Estimated by a model fitted to DFT

| Compound | Method | Remark | Interfacial work of separation [J/m2] |
|---|---|---|---|
| Fddd Ag2SO4(011) on Pnma NdRhO3(001) | surrogate r²SCAN+rVV10 | - | 1.33 |
| Pm-3m LaSn3(110) on R-3m KYS2(10-14) | surrogate r²SCAN+rVV10 | this method failed a lab check: work of separation | 0.61 |
| SrSiO3(10-1) (C2/c)/Ge2Sb2Te5(0001) (P-3m1) stack | surrogate r²SCAN+rVV10 | - | 0.28 |
| LaMg3(111) (Fm-3m)/CoGa3(111) (P42/mnm) stack | surrogate r²SCAN+rVV10 | - | 2.64 |
| PtCoO2(01-12) (R-3m)/LuNiSb(110) (F-43m) stack | surrogate r²SCAN+rVV10 | this method failed a lab check: work of separation | 2.9 |
| Ru5Si3(010) (Pbam)/HfO2(010) (Pbca) stack | surrogate r²SCAN+rVV10 | this method failed a lab check: work of separation | 1.87 |
| Sn-terminated orthorhombic perovskite-structured SrSnO3(010) with a Ru(0001) overlayer | surrogate r²SCAN+rVV10 | this method failed a lab check: a work of adhesion's change between two substrates | 2.29 |
| C2/m TaSb2(20-1) on Fd-3m YRh2(110) | surrogate r²SCAN+rVV10 | - | 2.97 |
| Ru(10-11) (P63/mmc)/TaB2(10-11) (P6/mmm) stack | surrogate r²SCAN+rVV10 | - | 4.62 |
| Ca2Ge(011) (Pnma)/MgF2(100) (P42/mnm) stack | surrogate r²SCAN+rVV10 | - | 0.58 |
| La(0001) (P63/mmc)/PtIn2(110) (Fm-3m) stack | surrogate r²SCAN+rVV10 | - | 2.48 |
| LaCuO3(01-12) (R-3c)/MoO3(100) (Pnma) stack | surrogate r²SCAN+rVV10 | this method failed a lab check: work of separation | 1 |
| PtGe(101) (Pnma)/Sb(0001) (R-3m) stack | surrogate r²SCAN+rVV10 | - | 1.13 |
| Cr3C2(001) (Pnma)/MgB2(10-11) (P6/mmm) stack | surrogate r²SCAN+rVV10 | - | 3.77 |
| LaSb(100) (Fm-3m)/ErSb(100) (Fm-3m) stack | surrogate r²SCAN+rVV10 | - | 0.91 |
| Al(111) (Fm-3m)/Pt2Te3(0001) (R-3m) stack | surrogate r²SCAN+rVV10 | - | 0.7 |